| formula | space group | theory | Fröhlich α (electrons) |
|---|---|---|---|
| Ti₃Tm₄O₁₂ | P1̄, #2 | ML-DFT-r2SCAN | 5.7 |
| Cu₂RaO₃ | Immm, #71 | ML-DFT-r2SCAN | 2.83 |
| InGa3O6 | Cm | ML-DFT-r2SCAN | 1.54 |
| Ga₃InBa₂As₄ | P2/m, #10 | ML-DFT-r2SCAN | 0.42 |
| Ho₂GeS₇C | P1̄, #2 | ML-DFT-r2SCAN | 2.11 |
| PdNd₂CaO₅ | P4/mbm, #127 | ML-DFT-r2SCAN | 5.3 |
| HfSr₆O₈ | Fm3̄m, #225 | ML-DFT-r2SCAN | 2.41 |
| Pb2AsO2(SeO3)2Cl | P21 | ML-DFT-r2SCAN | 4.8 |
| Ga₁₃TlTe₂₀ | R3, #146 | ML-r²SCAN+rVV10 and r²SCAN | 0.71 |
| GdCdAsSe | R3m, #160 | ML-r²SCAN+rVV10 and r²SCAN | 0.72 |
| CaGa2P2O7 | R32 | ML-DFT-r2SCAN | 4.4 |
| ScBa₂O₃Cl | P4/nmm, #129 | ML-DFT-r2SCAN | 3.33 |
| Hg3BeS4 | P63/mmc | ML-r²SCAN+rVV10 and r²SCAN | 0.65 |
| AlScSb₂ | Pmc2₁, #26 | ML-DFT-r2SCAN | 0.346 |
| AgNaHfO3 | C2/c | ML-DFT-r2SCAN | 1.98 |
| Ga₈Ta₃Y₇N₂₀ | Pna2₁, #33 | ML-DFT-r2SCAN | 1.53 |
| Mg₂Si₂AsP₃ | C2, #5 | ML-r²SCAN+rVV10 and r²SCAN | 0.259 |
| BaAu2(SeO4)4 | C2/m | ML-DFT-r2SCAN | 7.9 |
| Sn₂CaSrAs₄O₁₆ | C2/m, #12 | ML-DFT-r2SCAN | 2.68 |
| LuZnBiO4 | P4/mmm | ML-DFT-r2SCAN | 1.80 |
| Sr₄As₆O₁₉ | I23, #197 | ML-DFT-r2SCAN | 2.12 |
| Y₂CaO₄ | Pnma, #62 | ML-DFT-r2SCAN | 3.07 |
| Nd₄S₄Se₃ | Amm2, #38 | ML-DFT-r2SCAN | 1.15 |
| RhBa₂F₇ | P4/n, #85 | ML-DFT-r2SCAN | 11.7 |